# Properties predicted by machine learning for possibly hypothetical materials

When substitutional O on the F site in (SF<sub>6</sub>)(F<sub>2</sub>) (C2/c, no. 15) is calculated with ML-HSE06 (remark: further charges may be stable), the (−/0) level relative to the valence band maximum is 4.2 eV.
We ran ML-r2SCAN+U on RbK2Mn2F7 (I4/mmm, tetragonal) and found that its B<sub>0</sub> is 56 GPa.
When Li<sub>3</sub>P<sub>6</sub>N<sub>11</sub> (P-6m2, no. 187) is calculated with ML-r2SCAN, the m<sub>h</sub> is 1.8 m_e.
When ZnLa<sub>2</sub>Se<sub>4</sub> (I-4, no. 82) (at T = 300 K) is calculated with ML-r2SCAN, the isotopically pure lattice thermal conductivity is 1.2 W m-1 K-1.